crystal, space group, method, imaginary part of the dielectric function at 633 nm
Hf3Mg4AgPt3, I4/m, ML-r²SCAN, 21.1
Sc2VGa3, P6_3/mmc, ML-r²SCAN, 23.7
SrMg3TeSe, P4/mmm, ML-r²SCAN, 8.1
HfRh3, R-3m, ML-r²SCAN, 24.2
LaRh4Sb12, Im-3, ML-r²SCAN+rVV10, 27.4
GaZn, Pm-3m, ML-r²SCAN, 17.5
Ti2RhRu, Cmcm, ML-r²SCAN, 26.3
Li3ScTi8, R3m, ML-r²SCAN, 22.8